Machine-learning estimates, not calculations

- cubic Ba2MgWO6(111) grown on spinel ZnCr2O4(111): ML-estimated r²SCAN+rVV10 work of separation 1.66 J/m²
- P4/mbm V3B2(100) on Fm-3m SnF3(110): ML-estimated r²SCAN+rVV10 (remark: this method failed a lab check: work of separation) work of separation 2.67 J/m²
- orthorhombic SrRuO3(010) grown on rhombohedral LiCoO2(10-14): ML-estimated r²SCAN+rVV10 (remark: this method failed a lab check: work of separation) work of separation 2.78 J/m²
- tetragonal Hf2Si(001) grown on cubic TiN(100): ML-estimated r²SCAN+rVV10 work of separation 3.43 J/m²
- cubic TaIr3(100) grown on cubic MgS(100): ML-estimated r²SCAN+rVV10 (remark: this method failed a lab check: work of separation) work of separation 1.73 J/m²
- I41/amd ZrSiO4(100) on F-43m BP(110): ML-estimated r²SCAN+rVV10 work of separation 0.63 J/m²
- bcc Mo(111) grown on tetragonal Cu2HgGeS4(001): ML-estimated r²SCAN+rVV10 (remark: this method failed a lab check: work of separation) work of separation 3.18 J/m²
- C15 LuIr2(111) grown on rhombohedral NaRhO2(0001): ML-estimated r²SCAN+rVV10 (remark: this method failed a lab check: work of separation) work of separation 1.28 J/m²
- tetragonal Mo5Ge3(100) grown on orthorhombic MoP2(010): ML-estimated r²SCAN+rVV10 work of separation 1.97 J/m²
- P-6m2 WC(10-10) on P-421c Pd4S(001): ML-estimated r²SCAN+rVV10 work of separation 3.42 J/m²
- Cmcm NiB(111) on Pnma Ni2Si(001): ML-estimated r²SCAN+rVV10 work of separation 3.46 J/m²
- bcc Mo(110) grown on tetragonal AgGaS2(110): ML-estimated r²SCAN+rVV10 (remark: this method failed a lab check: work of separation) work of separation 2.86 J/m²
- cubic ZnS(111)B grown on trigonal CaMg2Bi2(0001): ML-estimated r²SCAN+rVV10 work of separation 1.07 J/m²
- tetragonal Cs2HgO2(001) grown on cubic HfPdSn(100): ML-estimated r²SCAN+rVV10 work of separation 0.76 J/m²
- Fd-3m Bi2Ru2O7(111) on R-3m Bi2Se3(0001): ML-estimated r²SCAN+rVV10 (remark: this method failed a lab check: work of separation) work of separation 0.55 J/m²
- tetragonal Sn(110) grown on orthorhombic BaCu2Se2(001): ML-estimated r²SCAN+rVV10 (remark: this method failed a lab check: work of separation) work of separation 1.25 J/m²
- cubic FeRh(111) grown on trigonal CaMg2Sb2(0001): ML-estimated r²SCAN+rVV10 (remark: this method failed a lab check: work of separation) work of separation 2.1 J/m²
- I4/mcm CuAl2(110) on P-3m1 SrMg2N2(0001): ML-estimated r²SCAN+rVV10 (remark: this method failed a lab check: work of separation) work of separation 1.62 J/m²
- hexagonal Sr(0001) grown on cubic Nb3Ge(110): ML-estimated r²SCAN+rVV10 work of separation 2.14 J/m²
- I4/mmm Pr2O2Te(101) on Pnma SrGd2O4(100): ML-estimated r²SCAN+rVV10 work of separation 1.07 J/m²
- tetragonal TaTe4(100) grown on cubic ZrRu(110): ML-estimated r²SCAN+rVV10 work of separation 1.87 J/m²
- tetragonal Pd4Se(001) grown on bcc Nb(110): ML-estimated r²SCAN+rVV10 work of separation 4.5 J/m²
- R-3m KLaS2(0001) on Fm-3m SrS(100): ML-estimated r²SCAN+rVV10 work of separation 0.23 J/m²
- P63/mmc SrIn2P2(0001) on I-42d CuInSe2(101): ML-estimated r²SCAN+rVV10 work of separation 1.3 J/m²
- zinc-blende BeTe(110) grown on tetragonal InGaSb2(100) [zincblende (110)]: ML-estimated r²SCAN+rVV10 work of separation 0.3 J/m²
- hexagonal Ti3Se4(10-10) grown on tetragonal Bi2O2Se(103): ML-estimated r²SCAN+rVV10 (remark: this method failed a lab check: work of separation) work of separation 1.42 J/m²
- cubic TiN(100) grown on rock-salt LiH(100): ML-estimated r²SCAN+rVV10 (remark: this method failed a lab check: work of separation) work of separation 0.47 J/m²
- Li(110) bonded to O-terminated PtCoO2(0001): ML-estimated r²SCAN+rVV10 (remark: this method has passed no lab check, and failed one on pairs that react) work of separation 5.16 J/m²
- tetragonal YSi2(001) grown on c-BN(100): ML-estimated r²SCAN+rVV10 (remark: this method failed a lab check: work of separation) work of separation 2.06 J/m²
- Hf(0001) bonded to YAlO3(010): ML-estimated r²SCAN+rVV10 (remark: this method failed a lab check: a work of adhesion's change between two substrates) work of separation 3.17 J/m²
- Fd-3m Ge(110) on Pnma Sr3GeO(100): ML-estimated r²SCAN+rVV10 work of separation 1.62 J/m²
- cubic AlAs(110) grown on trigonal Se(10-10): ML-estimated r²SCAN+rVV10 work of separation 0.52 J/m²